Surrogate-model predictions

At the estimated r²SCAN+rVV10 level, a 4H SiC(11-20)/orthorhombic MgTi2O5(110) stack shows an interface separation energy of 2.3 J/m².

According to estimated r²SCAN+rVV10, Ba(110)/N-terminated TaN(0001) (tungsten carbide type) (remark: this method has passed no lab check, and failed one on pairs that react) has a work of interfacial separation per unit area of 3.6 J/m².

At the estimated r²SCAN+rVV10 level, a monoclinic Sr2Ru3O10(100)/tetragonal BaO2(110) stack (remark: this method failed a lab check: work of separation) shows an interface separation energy of 1 J/m².

At the estimated r²SCAN+rVV10 level, a rhombohedral Ni3Se2(11-20)/NaCl-type ThGe(100) stack shows an interface separation energy of 2.9 J/m².